Machine-learning estimates, not calculations

Within ML-estimated HSE06, a nearest-neighbor pair of substitutional Re on the Hf sublattice and a Mg atom occupying a Hf site in monoclinic HfO2 [P21/c] is found to have a charge-conserving binding energy for Mg_Hf(-2) + Re_Hf(+2) → Mg_Hf–Re_Hf(0) of 1.14 eV.